Cs2MnF6 (C2/m, No. 12) | ML-r2SCAN+U shifted to the HSE06 gap | birefringence Δn at long wavelengths 0.0117
NiMn(SeO4)2 (P-3m1) | ML-r2SCAN+U shifted to the HSE06 gap | birefringence Δn at long wavelengths 0.0265